ML estimates for materials that may not exist.

Within ML-r2SCAN with HSE06's shift, Hf0.51La0.38Sc0.11OxNy glass (N/(N+O) = 0.5) (remark: a learned potential made the glass; this method failed a lab check) is found to have a predicted Tauc gap of 3.1 eV.